Neither calculated nor measured, every value below is a machine-learned model's estimate of what the named method would find. Some random noise has been added.

Using ML-predicted r2SCAN+rVV10, we find that the work of separation (relaxed separated slabs minus the joined interface, per unit area, with the impurity on its preferred side) for Sb(0001) on YB6(111) with a sheet density of 9.5e14 F atoms per cm² between them (remark: this method has passed no lab check, and failed one on pairs that react) is 0.4 J m-2.
The table lists the ML-predicted DFT-r2SCAN work of separation for Sc(0001) on Ta-terminated Ta2B(001) with a sheet density of 5.0e14 C atoms per cm² trapped beneath the film (remark: not checked against measurements) as 3.37 J m-2.
If you need the interfacial work of separation (both surfaces relaxed, impurity retained by the one that binds it more strongly) for a layer of Ni(111) on a substrate of Y2SiO5(-111) with Al at an areal density of 13.2 nm^-2 sandwiched between them (remark: not checked against measurements), ML-predicted DFT-r2SCAN gives 1.0 J m-2.
Result for interstitial Ti at the Mo3Si (A15)/Si(111) interface (remark: an idealized interface), ML-predicted DFT-r2SCAN level, minimum segregation energy (interface minus semiconductor interior, at the most favourable site): about -1.6 eV.
What does ML-predicted DFT-r2SCAN give for the segregation energy (negative when the best interface site is more stable than a site inside the semiconductor) of an interstitial Cu atom at the interface of Y3Si5 on SiGe(001) (remark: an idealized interface)? about -2.4 eV.
Method: ML-predicted DFT-HSE06; property: incremental binding energy (separate cluster and interstitial minus the combined complex, all neutral); structure: the defect in diamond-cubic Ge (Fd$\bar{3}$m) made by adding Mo at an interstitial site to a vacancy with three P on neighbouring lattice sites; value: 3.1 eV.
With exchange and correlation described by ML-predicted DFT-HSE06, the binding energy for neutral pair from neutral constituents (energy cost of separating the pair) for the S(O)-Ca(Al) complex in alpha-Al2O3 is 0.35 eV.
When the Cu–H complex (Cu_{La}–H_{i}) in A-lanthana is treated with ML-predicted DFT-HSE06, the binding energy of the complex (neutral defects, positive = bound) is 4.5 eV.
For Au on Mo's site next to vanadium on Mo's site in 2H-MoS2 (P63/mmc), ML-predicted DFT-HSE06 gives the complex binding energy (neutral pair from neutral constituents, isolated defects minus complex) as about 0.44 eV.
For one Na atom in an interstitial position at an interface site in the Ni3Ge/Si(001) stack (remark: an idealized interface), the ML-predicted DFT-r2SCAN minimum segregation energy (interface minus semiconductor interior, at the most favourable site) is about -2.3 eV.
We report the ML-predicted DFT-r2SCAN segregation energy (energy change on moving the dopant from inside the semiconductor to its most stable interface site) for a single Zn atom replacing Si at the junction of Cr3Si (A15) and Si(110) (remark: an idealized interface) as about -1.9 eV.
Q: What is the ML-predicted r2SCAN+rVV10 relaxed work of separation for a layer of Pd(111) on a substrate of baddeleyite-structured HfO2(111) with 0.93 ML of B sandwiched between them (remark: this method failed a lab check: a work of adhesion's change between two substrates)? A: 1.27 J m-2.
If you need the impurity-modified work of separation for an interface holding O at a coverage of 0.43 ML between Os(0001) and YF3(001) (remark: this method failed a lab check: a work of adhesion's change between two substrates), ML-predicted r2SCAN+rVV10 gives about 0.6 J m-2.
The short answer is that the ML-predicted DFT-HSE06 association energy (neutral defects, > 0 is attractive) for interstitial Fe next to interstitial Fe in diamond-cubic Ge (Fd-3m) is 1.40 eV.
As for a pair made of C at an interstitial site and Al at an interstitial site in CuAu-I ordered GaInAs$_{2}$ (ordered alloy phase), the binding energy for neutral pair from neutral constituents (energy cost of separating the pair) with ML-predicted DFT-HSE06 comes out at 1.98 eV.
With ML-predicted DFT-HSE06, the complex binding energy (positive = bound) for neutral pair from neutral constituents for S on Ge's site next to Si on Ge's site in diamond-cubic Ge (Fd-3m) is about 0.3 eV.
With the ML-predicted DFT-r2SCAN functional, the impurity-modified work of separation for Co(0001) on VB(111) with F at 7.2 atoms per nm² where the two meet (remark: not checked against measurements) works out to 1.5 J m-2.
Result for the carbon-cobalt pair (C<sub>Sn</sub>–Co<sub>i</sub>) in rutile SnO<sub>2</sub> (#136), ML-predicted DFT-HSE06 level, complex binding energy (neutral pair from neutral constituents, energy cost of separating the pair): 2.4 eV.
